## ScFe₃(BO₃)₄ (space group No. 152)
ML-r2SCAN+U results
m_h*: 3.18 m_e

## Ba₈Ge₇Bi₄S (space group No. 31)
ML-r2SCAN meta-GGA results
m_h*: 0.78 m_e

## Sr₇Sc₅Si₆RhO₂₈ (space group No. 9)
ML-r2SCAN meta-GGA results
m_h*: 17.5 m_e

## TlBa2BiTi4O12 (space group Amm2)
ML-r2SCAN meta-GGA results
m_h*: 1.22 m_e

## Rb2NaInCl6 (space group Fm-3m)
ML-r2SCAN+rVV10 results
m_h*: 2.22 m_e

## In₂OsBr₆ (space group No. 139)
ML-r2SCAN+rVV10 results
m_h*: 2.58 m_e

## NaTi₂(AsO₄)₃ (space group No. 148)
ML-r2SCAN meta-GGA results
m_h*: 5.2 m_e

## Sn₂SiO₆ (space group No. 62)
ML-r2SCAN meta-GGA results
m_h*: 3.7 m_e

## Li3Be2Al9Te14S2 (space group P-1)
ML-r2SCAN meta-GGA results
m_h*: 2.43 m_e

## Mg4SiGeH2O9 (space group Imm2)
ML-r2SCAN+rVV10 results
m_h*: 5.5 m_e

## CsAg2VSe3S (space group C2)
ML-r2SCAN+rVV10 results
m_h*: 0.78 m_e

## K₈HBr₃Cl₄ (space group No. 166)
ML-r2SCAN+rVV10 results
m_h*: 17.9 m_e